HfTe3 (001)/In2O3 (110) stack by ML-r2SCAN+rVV10 with HSE06 band edges (remark: this method failed a lab check) -> ΦBn 0.9 eV
Ti2AlN (0001)/Cu2GeS3 (010) stack by ML-r2SCAN+rVV10 with HSE06 band edges (remark: this method failed a lab check) -> ΦBn 0.2 eV
Fd-3m ScNi2(100) on P3121 AlAsO4(01-12) by ML-r2SCAN+rVV10 with HSE06 band edges (remark: this method failed a lab check) -> ΦBn 0.9 eV
Pnnm Pd2B(110) on Cmcm Ca3VN3(010) by ML-r2SCAN+rVV10 with HSE06 band edges (remark: this method failed a lab check) -> ΦBn 1.1 eV